Estimates, from a fitted model

ML-estimated ionization energy [eV]:
Ga0.27In0.73Sb = 4.81
Zn0.79Sn1.21N2 = 5.79
SnH5C2N2Cl7 = 7.60
NiS3Si = 6.46
As2I9Tl3 = 5.95
ZrS1.17Se0.83 = 6.59
F = 11.58
NiSe3Zr = 5.87
Hg0.1Cd0.9S = 6.94
Ni2S4Sb = 5.69
P0.9Ge0.1 = 5.50
Cu1.77Li0.23SnS3 = 5.45
OF6NSnBr3 = 8.41
lead disulfide = 5.06
AsLiN2 = 6.70
Al0.86In0.14N = 6.37